{"formula": "La2YCrSe6", "sg": "P21/c", "xc": "ML-r²SCAN", "estimated band gap [eV]": 0.93}
{"formula": "La6CIn2As3", "sg": "C2/m", "xc": "ML-r²SCAN+rVV10", "estimated band gap [eV]": 0.00}
{"formula": "MgMn3Bi8O16", "sg": "P-4m2", "xc": "ML-r²SCAN+U", "estimated band gap [eV]": 1.27}
{"formula": "NiRu14Zr", "sg": "Amm2", "xc": "ML-r²SCAN", "estimated band gap [eV]": 0.00}
{"formula": "RbCr3S5", "sg": "C2/m", "xc": "ML-r²SCAN+rVV10", "estimated band gap [eV]": 1.28}
{"formula": "Zn7Mo6O24", "sg": "P-1", "xc": "ML-r²SCAN+U", "estimated band gap [eV]": 1.23}
{"formula": "ordered Al0.5Ga0.5TlH2O4", "sg": "P-1", "xc": "ML-r²SCAN+rVV10", "estimated band gap [eV]": 1.56}
{"formula": "LaAuPaSe3", "sg": "Cmcm", "xc": "ML-r²SCAN+rVV10", "estimated band gap [eV]": 0.32}